Estimates from a network trained on simulations for real and hypothetical materials (not calculations)

| Formula | Space group | Method | Drude plasma energy ħΩ_p [eV] |
|---|---|---|---|
| Sr₂Au₅Al | I4mm | ML-r²SCAN | 4.30 |
| Ba₂La₈In₅Ag₄Au₇ | R3̄m | ML-r²SCAN | 2.20 |
| V₆MoCo | I4/mmm | ML-r²SCAN | 4.56 |
| W₂MoMn₃B₄ | Amm2 | ML-r²SCAN | 2.52 |